Estimates for ideal, clean interfaces

formula	theory	work of interfacial separation [J m⁻²]
tungsten carbide (10-10)/LuPd(100) interface	estimated r2SCAN+rVV10	4.5